Estimates, from a fitted model

# ML-estimated elastic modulus E [GPa]
Ti3PtC is 237
Co0.3Mg0.7 is 85
Ta2.77Mn0.23 is 202
Ti0.5Nb0.5C is 502
Y0.97Ca0.03CoO3 is 256
AsErO4 is 160
Ni0.26Pt0.74 is 227
Cd4ZnGeSe7 is 47.4